Estimated by a model fitted to DFT

Within ML-estimated DFT-HSE06, the Al-Si pair (Al_{Si}–Si_{O}) in alpha-quartz silica in P3221 is found to have a binding energy Eb (positive = bound) for (Al_{Si}–Si_{O})[3-] formed from Al_{Si}[-] + Si_{O}[2-] of -1.21 eV.
Within ML-predicted DFT-HSE06, the Sn-H pair (Sn_{Ge}–H_{i}) in hexagonal germania is found to have a binding energy Eb (positive = bound) for Fermi level at the conduction band minimum of 0.94 eV.
Within ML-estimated DFT-HSE06, the As-Mo pair (As_{O}–Mo_{Be}) in α-beryllium oxide is found to have a binding energy Eb (positive = bound) for (As_{O}–Mo_{Be})[+] formed from As_{O}[-] + Mo_{Be}[2+] of 3.39 eV.
Within ML-DFT-HSE06, the Ge-Sn pair (Ge_{Y}–Sn_{Y}) in cubic yttria in Ia-3 is found to have a binding energy Eb (positive = bound) for neutral pair from neutral constituents of 2.02 eV.
The vacancy-Li pair (V_{Al}–Li_{i}) in α-aluminum oxide in R-3c was studied in surrogate DFT-HSE06 (remark: shallow levels aren't counted), where its donor level (+/0) above Ev equals 0.94 eV.
Within estimated DFT-r2SCAN, I migration by the interstitial mechanism in HfO2 in Pca21 (polar orthorhombic, charge -1) is found to have a migration barrier of 1.2 eV.
Within ML-DFT-HSE06, the P-N pair (P_{Mg}–N_{i}) in magnesium oxide (remark: shallow levels aren't counted) is found to have a double acceptor level (-/2-) above Ev of 5.81 eV.
Within ML-DFT-HSE06, the F-Mn pair (F_{i}–Mn_{i}) in zinc oxide is found to have a binding energy Eb (positive = bound) for (F_{i}–Mn_{i})[2+] formed from F_{i}[0] + Mn_{i}[2+] of 1.67 eV.